Task: estimate the ML-r2SCAN result for Zr3Li on amorphous ZrO2 (remark: a learned potential made the glass; this method failed a lab check).
Answer: EWF 3.65 eV

Task: estimate the ML-r²SCAN+U+rVV10 result for monoclinic GaSe2 in C2/m.
Answer: bulk modulus B_0 28.2 GPa

Task: estimate the ML-r2SCAN result for the (110) surface of orthorhombic Ag3CuSe2 in Ibam (from the bulk band edges).
Answer: ionization potential (IP) 5.11 eV

Task: estimate the ML-r2SCAN result for the (100) surface of NaAu4V2 in P21/c.
Answer: γ_surf 0.79 J/m^2

Q: What does ML-r2SCAN give for crystalline Ti3VNi4/a-HfO2 (remark: a learned potential made the glass; this method failed a lab check)?
A: The EWF is 3.81 eV.

Q: What does ML-r2SCAN give for CsInTe2 in C2/m?
A: The bulk modulus B_0 is 12.2 GPa.

Task: estimate the ML-r²SCAN+rVV10 result for Si–Ca–O–N glass (35.9 at.% Si, 4.9 at.% Ca, 24.3 at.% O and 34.9 at.% N) (remark: a learned potential made the glass).
Answer: energy of formation -1.83 eV per atom

Q: What does ML-r2SCAN give for ScPd3 on BP(110)?
A: The interfacial energy is 1.32 J/m^2.

Task: estimate the ML-r2SCAN result for Ag3Mo/a-HfO2, interfacial oxygen 4.5 nm⁻² (remark: a learned potential made the glass).
Answer: work per unit area to separate the interface without relaxation 2.53 J/m^2

Q: What does ML-r2SCAN give for Ca3Ga4Cu8Si4Sn in P4/mmm?
A: The predicted E_gap is 0.00 eV.

Task: estimate the ML-r2SCAN result for BaMg6Zn6 in Pmm2.
Answer: shear modulus μ 27.9 GPa

Task: estimate the ML-r2SCAN result for the (2-1-11) surface of trigonal TlNiAtO6 in P312.
Answer: work function Φ 6.39 eV

Task: estimate the ML-r²SCAN+U result for rhombohedral Na6VZn4FeO16 in R-3.
Answer: predicted E_gap 0.82 eV

Task: estimate the ML-HSE06 result for interstitial H in Li3TaTe4 in P-43m (remark: further charges may be stable).
Answer: (-1/0) defect level above the top of the valence band 1.40 eV

Task: estimate the ML-r2SCAN result for La–Si–O–N glass (22.7 at.% La, 17.1 at.% Si, 43.9 at.% O and 16.2 at.% N) (remark: a learned potential made the glass).
Answer: predicted energy gap including band tails 3.19 eV

Q: What does ML-r²SCAN+rVV10 give for the zirconium silicon selenide/single-layer palladium disulfide junction?
A: The energy per unit area to separate the interface into unrelaxed slabs is 0.28 J/m^2.